Machine-learning estimates, not calculations

{"compound": "Cmcm ZrTe5(021) on I41md NbP(101)", "method": "ML-estimated r2SCAN+rVV10", "work of separation per unit area [J/m^2]": 1.4}
{"compound": "Fm-3m Pd(100) on Pnnm CuSe2(001)", "method": "ML-estimated r2SCAN+rVV10", "work of separation per unit area [J/m^2]": 2.64}